Learned estimates of DFT results for possibly hypothetical materials (not first-principles results)

Task: estimate the ML-r2SCAN+rVV10 result for C10H12S3 [C2/m].
Answer: density of states effective mass for electrons 5 m_e

Task: estimate the ML-r2SCAN+rVV10 result for Sr3Ga2As4 [Pnnm].
Answer: density of states effective mass for electrons 0.20 m_e

Task: estimate the ML-DFT (r2SCAN) result for Cs2TaOF5 [I4mm].
Answer: density of states effective mass for electrons 15 m_e

Q: What does ML-r2SCAN+U give for LaBiSi2O6 [Pmc2_1]?
A: The density of states effective mass for electrons is 1.5 m_e.

Task: estimate the ML-r2SCAN+U result for Sr2MnF6 [P4_2/mnm].
Answer: density of states effective mass for electrons 0.5 m_e

Q: What does ML-DFT (r2SCAN) give for MgZnF4 [P21/c]?
A: The density of states effective mass for electrons is 0.5 m_e.

Task: estimate the ML-r2SCAN+rVV10 result for C10H16Ga3N10Th [P-1].
Answer: density of states effective mass for electrons 6 m_e

Task: estimate the ML-DFT (r2SCAN) result for Rb4KF5 [I4].
Answer: density of states effective mass for electrons 0.5 m_e

Q: What does ML-DFT (r2SCAN) give for K5MoO4N [R-3m]?
A: The density of states effective mass for electrons is 3 m_e.

Q: What does ML-r2SCAN+U give for CaZnVF6 [P-31c]?
A: The density of states effective mass for electrons is 0.5 m_e.

Q: What does ML-DFT (r2SCAN) give for Al2SnO(ScO3)2 [R32]?
A: The density of states effective mass for electrons is 3 m_e.

Task: estimate the ML-r2SCAN+rVV10 result for C5H6Br2GaN [P-1].
Answer: density of states effective mass for electrons 8 m_e